Estimated by a model fitted to DFT

ferroelectric orthorhombic hafnium oxide, iron–rhenium complex (Fe_Hf–Re_Hf)
functional: estimated HSE06 hybrid DFT
binding energy (positive if they attract) (Fe_Hf(-2) + Re_Hf(-2) → Fe_Hf–Re_Hf(-4)): -0.33 eV